Surrogate-model predictions

Pnma CoB(001) on Fm-3m YH2(111) by ML-r2SCAN+rVV10 → work of separation 2.8 J/m²
TiW(111) [Fd-3m] [bcc (111)]/Ru7B3(10-10) [P6_3mc] by ML-r2SCAN+rVV10 → work of separation 5.88 J/m²
BAs(111)B [F-43m]/RbDyO2(0001) [R-3m] by ML-r2SCAN+rVV10 → work of separation 0.57 J/m²
P63/mmc Ti2InN(0001) on Fm-3m ZrO2(111) by ML-r2SCAN+rVV10 (remark: this method failed a lab check: work of separation) → work of separation 2.46 J/m²